Within ML-r2SCAN+U, Na$_4$SiSnWO$_8$ in C2/m (T = 300 K) is found to have a lattice thermal conductivity without isotope scattering of 1.8 W/mK.
Within ML-r2SCAN meta-GGA, BaSi$_8$O in R-3m (temperature: 300) is found to have a κ$_L$ (avg., isotopically pure, 300 K, r2SCAN-BTE) of 23 W/mK.
Within ML-r2SCAN meta-GGA, SrTaO2 in P63/mmc (temperature: 300) is found to have a κ$_L$ (avg., isotopically pure, 300 K, r2SCAN-BTE) of 21 W/mK.
Within ML-r2SCAN meta-GGA, CdGe$_2$O$_5$ in P-1 (T = 300 K) is found to have a lattice thermal conductivity without isotope scattering of 4 W/mK.